Calculated results with some random noise added

Compound  Case  Functional  Transition level above valence band (0/-1) [eV]
ferroelectric orthorhombic HfO2  Zr_Hf-Zr_Hf complex  approximate HSE06  5.52